Calculated results with some random noise added

Compound; Space group; System; Functional; Remark; Result
monoclinic HfO2; P21/c; F on O's site next to Nb on Hf's site; approximate HSE06; -; E_bind (Fermi level in the middle of the gap, > 0 is attractive) -0.12 eV
alpha-quartz SiO2; P3221; complex of the fluorine interstitial and phosphorus incorporated on the silicon sublattice (F_i–P_Si); approximate HSE06; F_i can rearrange into a lower defect; E_bind ((P_Si–F_i)⁺¹ from P_Si⁺¹ + F_i⁰, > 0 is attractive) 0.16 eV
HfZrO4; Pc; complex of tungsten incorporated on the hafnium sublattice and carbon incorporated on the oxygen sublattice (W_Hf–C_O), an ordered alloy; approximate HSE06; "the host may rearrange around C_O–W_Hf(+8); C_O–W_Hf(+8) may not be converged; the host may rearrange around C_O(+6); C_O(+6) may not be converged"; E_bind ((C_O–W_Hf)⁺⁸ from C_O⁺⁶ + W_Hf⁺², > 0 is attractive) -1.12 eV
monoclinic ZrO2; -; complex of the hydrogen interstitial and magnesium incorporated on the zirconium sublattice (H_i–Mg_Zr); approximate HSE06; "the host may rearrange around Mg_Zr–H_i(+1); the host may rearrange around Mg_Zr(+2)"; E_bind (Fermi level at the host's own trapped hole's level, > 0 is attractive) -0.2 eV
α-Al2O3; R-3c; C on Al's site next to Mg on Al's site; approximate HSE06; -; E_bind ((C_Al–Mg_Al)⁺¹ from C_Al⁺¹ + Mg_Al⁰, > 0 is attractive) 0.79 eV
4H-SiC; P63mc; Cl on C's site next to interstitial H; approximate HSE06; -; E_bind ((Cl_C–H_i)⁰ from Cl_C⁺¹ + H_i⁻¹, > 0 is attractive) 1.73 eV
monoclinic Ga2O3; -; complex of indium incorporated on the gallium sublattice and calcium incorporated on the gallium sublattice (In_Ga–Ca_Ga); approximate HSE06; -; E_bind (neutral pair from neutral constituents, > 0 is attractive) -0.47 eV
HfSiO4; I41/amd; Ti on Hf's site next to Y on Hf's site; approximate HSE06; -; E_bind ((Ti_Hf–Y_Hf)⁻³ from Ti_Hf⁻² + Y_Hf⁻¹, > 0 is attractive) -0.65 eV
zircon-type ZrSiO4; -; complex of the hydrogen interstitial and the hydrogen interstitial (H_i–H_i); approximate HSE06; -; E_bind (Fermi level in the middle of the gap, > 0 is attractive) -0.4 eV
wurtzite AlN; -; complex of an aluminum vacancy defect and gallium incorporated on the aluminum sublattice (Vac_Al–Ga_Al); approximate HSE06; "Ga_Al–v_Al can rearrange into a lower defect; v_Al can rearrange into a lower defect"; E_bind ((Ga_Al–Vac_Al)⁻² from Ga_Al⁰ + Vac_Al⁻², > 0 is attractive) 0.35 eV
c-In2O3; -; complex of fluorine incorporated on the oxygen sublattice and carbon incorporated on the oxygen sublattice (F_O–C_O); approximate HSE06; -; E_bind (neutral pair from neutral constituents, > 0 is attractive) 0.59 eV
wurtzite GaN; P63mc; complex of the hydrogen interstitial and a nitrogen vacancy defect (H_i–Vac_N); approximate HSE06; the atom fills the vacancy; E_bind ((Vac_N–H_i)⁺² from Vac_N⁺¹ + H_i⁺¹, > 0 is attractive) 0.97 eV
cubic GaSb; -; complex of a gallium vacancy defect and zinc incorporated on the gallium sublattice (Vac_Ga–Zn_Ga); approximate HSE06; -; E_bind (Fermi level at the conduction band minimum, > 0 is attractive) -0.49 eV
zinc-blende InP; F-43m; vacancy of In next to a vacancy of P; approximate HSE06; "v_In(0) can rearrange into a lower defect; the host may rearrange around v_In(0); v_In can rearrange into a lower defect"; E_bind ((Vac_In–Vac_P)⁺¹ from Vac_In⁰ + Vac_P⁺¹, > 0 is attractive) 1.99 eV
diamond-cubic Ge; -; indium–vacancy pair (Vac_Ge–In_Ge); approximate HSE06; -; E_bind (neutral pair from neutral constituents, > 0 is attractive) 1.85 eV
wurtzite ZnO; -; complex of the hydrogen interstitial and silicon incorporated on the zinc sublattice (H_i–Si_Zn); approximate HSE06; -; E_bind ((Si_Zn–H_i)⁺³ from Si_Zn⁺² + H_i⁺¹, > 0 is attractive) -1.2 eV
ZB GaAs; -; complex of the hydrogen interstitial and the hydrogen interstitial (H_i–H_i); approximate HSE06; -; E_bind ((H_i–H_i)⁰ from H_i⁻¹ + H_i⁺¹, > 0 is attractive) 1.89 eV
InGaZnO4; P2/m; complex of silicon incorporated on the gallium sublattice and nitrogen incorporated on the oxygen sublattice (Si_Ga–N_O), an ordered alloy; approximate HSE06; -; E_bind ((N_O–Si_Ga)⁺¹ from N_O⁰ + Si_Ga⁺¹, > 0 is attractive) 0.05 eV
zinc-blende SiGe; -; complex of the hydrogen interstitial and arsenic incorporated on the silicon sublattice (H_i–As_Si), an ordered alloy; approximate HSE06; "As_Si–H_i(0) can rearrange into a lower defect; As_Si–H_i can rearrange into a lower defect"; E_bind (neutral pair from neutral constituents, > 0 is attractive) 1.44 eV
2H-MoS2; P63/mmc; N on S's site next to O on S's site; approximate HSE06; N_S–O_S(0) has its parts in two layers; E_bind (neutral pair from neutral constituents, > 0 is attractive) -0.25 eV
diamond cubic Si; Fd-3m; C on Si's site next to interstitial N; approximate HSE06; -; E_bind ((C_Si–N_i)⁰ from C_Si⁰ + N_i⁰, > 0 is attractive) 0.16 eV
MgO; Fm-3m; complex of a magnesium vacancy defect and lithium incorporated on the magnesium sublattice (Vac_Mg–Li_Mg); approximate HSE06; -; E_bind (Fermi level in the middle of the gap, > 0 is attractive) -0.78 eV
cubic diamond (C); -; complex of substitutional silicon and substitutional magnesium (Si_C–Mg_C); approximate HSE06; -; E_bind ((Mg_C–Si_C)⁰ from Mg_C⁰ + Si_C⁰, > 0 is attractive) 2.36 eV
beta-Si3N4; P63/m; Mg on Si's site next to a vacancy of N; approximate HSE06; -; E_bind (neutral pair from neutral constituents, > 0 is attractive) 4.93 eV